Surrogate-model predictions for real and hypothetical materials:

ML-r2SCAN gives the neutral O vacancy (VO) in Cd2Rb2O3 (P2_1/c, No. 14) (O-rich chemical potentials) a formation energy of 2.81 eV.